These calculated values have been blurred a little, so none is exact.

Modelling rhombohedral LaAlO₃ (0001) grown on hexagonal WS₂ (0001) with approximate r2SCAN+rVV10 with HSE06 band edges, one finds that the ΔE_c (LaAlO₃ relative to WS₂) is 1.84 eV.
Method: approximate r2SCAN (VASP, relaxed); property: segregation energy with respect to a bulk site; structure: Ga for Si in plane 1 (site 2, with 1 Ti, 1 Ge and 3 Si as neighbours) at a contact of amorphous Ti0.50(Si,Ge)0.50 on Si0.5Ge0.5, wide sample 9; value: -0.70 eV.
Result for Cu migration by the interstitial mechanism in Al2O3 (C2/m, θ-phase, charge +1), approximate r2SCAN level, migration energy (E_m) parallel to [0 1 0]: 0.15 eV.
Using approximate HSE06, we find that the energy at the In site in bulk In₀.₂₅Ga₀.₇₅N relative to the main interface site for Cd in place of Ga or In at the interface of In0.25Ga0.75N on GaN(0001) (2.85×10¹⁴ per cm²) (remark: a nearly equal site gives another shift) is -0.04 eV.
The short answer is that the approximate r2SCAN energy on the substitutional site in the first atomic layer of Si relative to the main interface site for substitutional Te on the Si site at the GaP/Si(001) interface (1.69×10¹⁴ cm⁻²) is 0.1 eV.
The value we adopt for the approximate PBE0 E_bind for Sc_Al× + Ti_Al′ ⇌ (Sc_Al–Ti_Al)′ (positive means attraction) of the Sc-Ti pair (ScAl–TiAl) in wurtzite aluminum nitride is 0.37 eV.
At the approximate r2SCAN (VASP, relaxed) level, the segregation energy with respect to a bulk site for the gallium dopant replacing silicon at site 2 of atomic plane 3 (coordinated by 4 Si) at the interface between silicon and amorphous Ti₀.₅₀Si₀.₅₀, sample 22 is about -0.35 eV.
Within the approximate r2SCAN+rVV10 with HSE06 band edges approximation, the ΔE_c (AlAs relative to Ba₂ZnO₃) for F-43m AlAs(100) on C2/c Ba2ZnO3(001) takes the value about -0.07 eV.
Note on interstitial Na (Naᵢ) diffusion in ordered In₀.₅Ga₀.₅As (P4̄m2, No. 115, ordered zinc-blende, q=+1): 2D migration barrier in the (0 0 1) plane with approximate r2SCAN is 1.01 eV.
As for the S-Zn pair (SO–ZnGa) in beta-gallium oxide (remark: S_O–Zn_Ga(+5) can rearrange into a lower defect; S_O–Zn_Ga(+5) has rearranged away from the named sites; S_O–Zn_Ga(+5) may not be converged; the host may rearrange around S_O–Zn_Ga(+5)), the metastable (5+/4+) CTL below the CBM with approximate HSE06 comes out at about 1.88 eV.
Within the approximate r2SCAN+rVV10 with HSE06 band edges approximation, the ΔE_c (GaS relative to phosphorene) for GaS on phosphorene takes the value about -0.16 eV.
Within the approximate HSE06 approximation, the E_bind for neutral pair from neutral constituents (positive means attraction) for the Ge-N pair (GeSi–NO) in quartz (silica) (P3₂21, No. 154) takes the value about 0.1 eV.
With the approximate r2SCAN functional, the energy of the lowest-lying structure found with net charge 0 and pair distance 4.37 Å, referenced to the closest pair for the F-Sc pair (FO–ScTi) in antiferrodistortive strontium titanate (remark: sensitive to the host's soft mode; the perfect host can distort, which the reference lacks) works out to about 0.1 eV.
If approximate r2SCAN with HSE06 band edges is used for a crystalline Ta₃Ti gate on a-ZrO₂, with 4.5 O/nm² at the interface (remark: a learned potential made the glass; doubtful), the resulting p-SBH is 3.99 eV.
